# Values estimated by a neural network for real and hypothetical materials (not simulated directly)

With ML-r²SCAN and r²SCAN+rVV10, we obtain for tetragonal ZrSeF2 (P4/nmm, tetragonal) an electronic permittivity of 6.7.
Calculations on monoclinic lanthanum orthovanadate (C2/c, monoclinic) with ML-PBEsol+U yield an electronic permittivity of 4.6.
With ML-r²SCAN and r²SCAN+rVV10, we obtain for monoclinic BaKAuGeS4 (C2, monoclinic) an electronic permittivity of 4.9.
With ML-r2SCAN meta-GGA, we obtain for tetragonal Sc6BiSbTe12 (I4_1/acd, tetragonal) an electronic permittivity of 14.
With ML-r2SCAN meta-GGA, we obtain for CdThV2O8 (I-4m2) an electronic permittivity by r2SCAN of 4.3.
With ML-HSE06 hybrid DFT, we obtain for triclinic C4H7N7O4 (P-1, triclinic) an electronic permittivity of 2.9.
Calculations on orthorhombic MgTl2ZrS4 (I222, orthorhombic) with ML-HSE06 hybrid DFT yield an electronic permittivity of 6.1.
With ML-HSE06 hybrid DFT, we obtain for orthorhombic HBrO3 (P2_12_12_1, orthorhombic) an electronic permittivity of 3.0.
With ML-HSE06 hybrid DFT, we obtain for orthorhombic strontium lutetium oxide (Cmcm, orthorhombic) an electronic permittivity of 3.7.
With ML-r²SCAN and r²SCAN+rVV10, we obtain for Sc2Co4TeS8 (P63cm) an electronic permittivity of 15.
Calculations on cubic Y3In7Ga6O24 (I4_132, cubic) with ML-r2SCAN meta-GGA yield an electronic permittivity by r2SCAN of 4.1.
Calculations on trigonal RbAu3Se2 (P-3m1, trigonal) with ML-HSE06 hybrid DFT yield an electronic permittivity of 6.0.
With ML-HSE06 hybrid DFT, we obtain for monoclinic Li2Hf(OH)6 (P2_1/c, monoclinic) an electronic permittivity of 2.7.
With ML-HSE06 hybrid DFT, we obtain for monoclinic Sr2ZnV2O8 (P2_1/c, monoclinic) an electronic permittivity of 3.3.
Calculations on orthorhombic SrMnSiO5 (Pnma, orthorhombic) with ML-r²SCAN+U and HSE06 yield an electronic permittivity of 4.1.
Calculations on rhombohedral CdSb2Te4 (R-3m, rhombohedral) with ML-r²SCAN and r²SCAN+rVV10 yield an electronic permittivity of 25.